Predictions of a model fitted to DFT for known or invented materials (not simulated directly).

formula	symmetry	method	result
O₅Nb	No. 65	ML-DFT-r2SCAN	absorption of a small sphere in water (700 to 1350 nm) 10 μm²/μm³
TiNbGa₂Ni₃ intermetallic	No. 166	ML-DFT-r2SCAN	lowest plasmon 16 eV